GaSb(001)/ZrCr2 interface; ML-r2SCAN with HSE06 band edges (remark: this method failed a lab check); Schottky barrier to the conduction band: 0.38 eV